Machine-learning estimates, not calculations

Pnma La2TiO5(100) on P-4m2 Ga2AsP(100) [zincblende (110)] by ML-predicted r²SCAN+rVV10 -> ideal work of separation 1.66 J/m2
cubic LaTe(100) grown on cubic BaSnO3(100) by ML-predicted r²SCAN+rVV10 (remark: this method failed a lab check: work of separation) -> ideal work of separation 2.44 J/m2
Pt3Sn(111) deposited on Ta3N5(110) by ML-predicted r²SCAN+rVV10 (remark: this method failed its lab check) -> ideal work of separation 1.57 J/m2
R-3m SrSn2As2(0001) on R3m Sb2TeSe2(0001) by ML-predicted r²SCAN+rVV10 (remark: this method failed a lab check: work of separation) -> ideal work of separation 0.4 J/m2
cubic Al(111) grown on rhombohedral KTbS2(10-14) by ML-predicted r²SCAN+rVV10 (remark: this method failed a lab check: work of separation) -> ideal work of separation 0.7 J/m2
orthorhombic TiSi(110) grown on monoclinic Pd5B2(100) by ML-predicted r²SCAN+rVV10 -> ideal work of separation 3.19 J/m2
hexagonal Tl(0001) grown on orthorhombic Ba3P4(100) by ML-predicted r²SCAN+rVV10 (remark: this method failed a lab check: work of separation) -> ideal work of separation 0.8 J/m2
cubic K2O(111) grown on orthorhombic TlF3(101) by ML-predicted r²SCAN+rVV10 -> ideal work of separation 1.81 J/m2
Co(0001) deposited on NbSi2(11−21) by ML-predicted r²SCAN+rVV10 (remark: this method has passed no lab check, and failed one on pairs that react) -> ideal work of separation 4.14 J/m2
hexagonal YCo5(0001) grown on cubic YSe(100) by ML-predicted r²SCAN+rVV10 -> ideal work of separation 2.46 J/m2
P6/mmm ZrB2(0001) on P-3m1 PtSe2(0001) by ML-predicted r²SCAN+rVV10 -> ideal work of separation 2.53 J/m2
rhombohedral Ni3C(01-12) grown on hexagonal WB2(0001) by ML-predicted r²SCAN+rVV10 -> ideal work of separation 5.25 J/m2
cubic Rh2P(111) grown on orthorhombic Ru5Si3(100) by ML-predicted r²SCAN+rVV10 -> ideal work of separation 3.69 J/m2
Fm-3m NaF(100) on F-43m ZrCoBi(100) by ML-predicted r²SCAN+rVV10 -> ideal work of separation 0.55 J/m2
cubic Cu2O(110) grown on cubic Li2Se(110) by ML-predicted r²SCAN+rVV10 -> ideal work of separation 1.21 J/m2
P6/mmm BaAg5(10-10) on I-42d AgAlTe2(110) by ML-predicted r²SCAN+rVV10 (remark: this method failed a lab check: work of separation) -> ideal work of separation 1.25 J/m2
Pm-3m CoAl(111) on P42/nmc HfO2(101) by ML-predicted r²SCAN+rVV10 (remark: this method failed a lab check: work of separation) -> ideal work of separation 1.91 J/m2
cubic Ti3AlC(100) grown on cubic Cu3TaSe4(100) by ML-predicted r²SCAN+rVV10 (remark: this method failed a lab check: work of separation) -> ideal work of separation 1.52 J/m2
hexagonal Hf(10-10) grown on TiSi2(021) (Cmcm) by ML-predicted r²SCAN+rVV10 -> ideal work of separation 3.81 J/m2
rhombohedral NaInSe2(10-14) grown on hexagonal WS2(0001) by ML-predicted r²SCAN+rVV10 -> ideal work of separation 0.28 J/m2
tetragonal CuAu(001) grown on trigonal Ge2As2Te5(0001) by ML-predicted r²SCAN+rVV10 (remark: this method failed a lab check: work of separation) -> ideal work of separation 1.5 J/m2
Cmcm Zr3AlN(021) on P63/mmc Ho(10-11) by ML-predicted r²SCAN+rVV10 -> ideal work of separation 3.09 J/m2
rhombohedral BiFeO3(11-20) grown on cubic AlSb(110) by ML-predicted r²SCAN+rVV10 -> ideal work of separation 1.73 J/m2
orthorhombic BaH2(001) grown on cubic GeTe(100) by ML-predicted r²SCAN+rVV10 -> ideal work of separation 0.63 J/m2
tetragonal BaHfN2(001) grown on orthorhombic Sb2Se3(101) by ML-predicted r²SCAN+rVV10 -> ideal work of separation 0.53 J/m2
P3221 CaIr2P2(10-10) on P2/c MgWO4(010) by ML-predicted r²SCAN+rVV10 -> ideal work of separation 0.9 J/m2
Ibam Ba2ZnSb2(010) on I23 Bi12SiO20(100) by ML-predicted r²SCAN+rVV10 -> ideal work of separation 0.97 J/m2
monoclinic Co2Al9(001) grown on tetragonal TiAl3(001) by ML-predicted r²SCAN+rVV10 -> ideal work of separation 4.08 J/m2
tetragonal CoGa3(001) grown on cubic TbTe(100) by ML-predicted r²SCAN+rVV10 -> ideal work of separation 1.64 J/m2
orthorhombic InS(100) grown on tetragonal AgLaOS(102) by ML-predicted r²SCAN+rVV10 -> ideal work of separation 0.85 J/m2
tetragonal V8N(100) grown on cubic LiAlGe(110) by ML-predicted r²SCAN+rVV10 (remark: this method failed a lab check: work of separation) -> ideal work of separation 3.37 J/m2
Pm-3m ZrRu(110) on Pnma LaAsTe(001) by ML-predicted r²SCAN+rVV10 (remark: this method failed a lab check: work of separation) -> ideal work of separation 1.77 J/m2